# Surrogate-model predictions for real and hypothetical materials (not simulated directly)

formula & space group & functional & remark & predicted Eg [eV] \\
\hline
RbP38N38 & P-1 & ML-r2SCAN+rVV10 & - & 0.00 \\
monoclinic HfTi2S6 & P2_1/c, monoclinic & ML-r2SCAN meta-GGA & - & 0.56 \\
monoclinic Mg3ZnCd3SbI13 & P2_1, monoclinic & ML-r2SCAN+rVV10 & - & 2.00 \\
Ba4Bi3SnO12 & R-3 & ML-r2SCAN meta-GGA & - & 0.00 \\
orthorhombic Gd3Ti3Mn3Bi2 & Immm, orthorhombic & ML-r2SCAN meta-GGA & - & 0.00 \\
cubic ScCoRuIn & F-43m, cubic & ML-r2SCAN meta-GGA & - & 0.00 \\
tetragonal Pr5Ga3 & I4/mcm, tetragonal & ML-vdW-DF-cx & 4f levels left out & 0.00 \\
tetragonal Sc2NbPd9 & P4/mmm, tetragonal & ML-r2SCAN+rVV10 & - & 0.00 \\